Machine-learning estimates, not calculations

With estimated r2SCAN+rVV10, we obtain for the tetragonal ZnF₂ (110)/cubic KHgF₃ (110) interface a work of separation of 1 J/m².
Calculations on Fm-3m Co2FeAl(100) on I41md NbAs(001) with estimated r2SCAN+rVV10 yield a work of separation of 4.5 J/m².
Calculations on Zr(0001) on YB-ended YB2(11−21) (aluminium diboride structure) with estimated r2SCAN+rVV10 (remark: this method has passed no lab check, and failed one on pairs that react) yield a work of separation of 3.5 J/m².
With estimated r2SCAN+rVV10, we obtain for the hexagonal Ti (0001)/rhombohedral Ti₅Al₂C₃ (0001) interface a work of separation of 4.4 J/m².
Calculations on the cubic NiAl (110)/orthorhombic HfSi (001) interface with estimated r2SCAN+rVV10 yield a work of separation of 2.7 J/m².
Calculations on the B2 LiTl (110)/SiC (110) (F4̄3m) interface with estimated r2SCAN+rVV10 (remark: this method failed a lab check: work of separation) yield a work of separation of 1.7 J/m².
Calculations on I4/mcm Ni2B(211) on Pm-3n Mo3Ga(110) with estimated r2SCAN+rVV10 yield a work of separation of 4.7 J/m².
Calculations on Si₂N₂O (110) (sinoite type) covered by Ga (010) with estimated r2SCAN+rVV10 (remark: this method failed its lab check) yield a work of separation of 1.5 J/m².
With estimated r2SCAN+rVV10, we obtain for the cubic PbSe (110)/monoclinic SrNb₂O₆ (010) interface a work of separation of 0.6 J/m².
Calculations on the cubic LaMg (111)/cubic GaP (110) interface with estimated r2SCAN+rVV10 (remark: this method failed a lab check: work of separation) yield a work of separation of 1.9 J/m².
With estimated r2SCAN+rVV10, we obtain for Fm-3m Co2MnSn(111) on R-3m Al4C3(0001) (remark: this method failed a lab check: work of separation) a work of separation of 2.4 J/m².
Calculations on the antifluorite Rh₂P (110)/monoclinic HfSe₃ (001) interface with estimated r2SCAN+rVV10 (remark: this method failed a lab check: work of separation) yield a work of separation of 1.5 J/m².